Surrogate-model predictions

{"formula": "YSi2(101) (I41/amd) grown on PtIn2(110) (Fm-3m)", "xc": "ML-predicted r²SCAN+rVV10", "ideal work of separation (W_sep) [J/m2]": 1.82}
{"formula": "Li(110)/MoO2(010) stack", "xc": "ML-predicted r²SCAN+rVV10", "remark": "this method has passed no lab check, and failed one on pairs that react", "separation work [J/m2]": 2.58}
{"formula": "Hf(0001)/BeO(11−20) stack", "xc": "ML-predicted r²SCAN+rVV10", "remark": "this method failed a lab check: a work of adhesion's change between two substrates", "separation work [J/m2]": 1.22}
{"formula": "MoN(11-20) (P63mc) grown on BaAg5(11-21) (P6/mmm)", "xc": "ML-predicted r²SCAN+rVV10", "ideal work of separation (W_sep) [J/m2]": 2.15}
{"formula": "Fe3C(010) (Pnma) grown on SrMoO4(101) (I41/a)", "xc": "ML-predicted r²SCAN+rVV10", "remark": "this method failed a lab check: work of separation", "ideal work of separation (W_sep) [J/m2]": 0.86}
{"formula": "Pm-3m TlBr(110) on Pa-3 MgTe2(110)", "xc": "ML-predicted r²SCAN+rVV10", "ideal work of separation (W_sep) [J/m2]": 0.59}
{"formula": "CoGa3(111) (P42/mnm) grown on Ca2AsI(0001) (R-3m)", "xc": "ML-predicted r²SCAN+rVV10", "remark": "this method failed a lab check: work of separation", "ideal work of separation (W_sep) [J/m2]": 0.45}
{"formula": "Gd2BiO2(001) (I4/mmm) grown on CuAlTe2(001) (I-42d)", "xc": "ML-predicted r²SCAN+rVV10", "remark": "this method failed a lab check: work of separation", "ideal work of separation (W_sep) [J/m2]": 1.76}
{"formula": "Pm-3m ScPt3(111) on P42/mnm TiO2(100)", "xc": "ML-predicted r²SCAN+rVV10", "remark": "this method failed a lab check: work of separation", "ideal work of separation (W_sep) [J/m2]": 1.08}
{"formula": "I4/mcm V5Si3(100) on Fm-3m Rh2P(111)", "xc": "ML-predicted r²SCAN+rVV10", "ideal work of separation (W_sep) [J/m2]": 4.27}
{"formula": "HoHg(111) (Pm-3m) grown on Ti2InN(0001) (P63/mmc)", "xc": "ML-predicted r²SCAN+rVV10", "ideal work of separation (W_sep) [J/m2]": 3.06}
{"formula": "Sn(100)/Zr-terminated SrZrO3(101) stack", "xc": "ML-predicted r²SCAN+rVV10", "remark": "this method failed a lab check: a work of adhesion's change between two substrates", "separation work [J/m2]": 0.67}
{"formula": "Au(110) (Fm-3m) grown on Co2Si(001) (Pnma)", "xc": "ML-predicted r²SCAN+rVV10", "ideal work of separation (W_sep) [J/m2]": 2.83}
{"formula": "ScTe(10-10) (P63/mmc) grown on TlBiS2(0001) (R-3m)", "xc": "ML-predicted r²SCAN+rVV10", "remark": "this method failed a lab check: work of separation", "ideal work of separation (W_sep) [J/m2]": 0.41}
{"formula": "C2/c SnNb2O6(001) on Pnma TlAgTe(001)", "xc": "ML-predicted r²SCAN+rVV10", "ideal work of separation (W_sep) [J/m2]": 0.36}
{"formula": "HgIn(10-14) (R-3m) grown on NiAs(10-10) (P63/mmc)", "xc": "ML-predicted r²SCAN+rVV10", "ideal work of separation (W_sep) [J/m2]": 1.52}